formula; space group; functional; imaginary dielectric function ε_2 (interband only) at 1.5 eV
monoclinic ordered La₂Sb₀.₅As₀.₅Zn; P2/m; ML-r2SCAN+rVV10; 13.1
monoclinic GaLa₂Zn; P2₁/m; ML-r²SCAN; 25.7
rhombohedral AcCaSb₂; R-3m; ML-r2SCAN+rVV10; 6.9
rhombohedral AuMg₂Pd₄Sb; R-3m; ML-r²SCAN; 12.8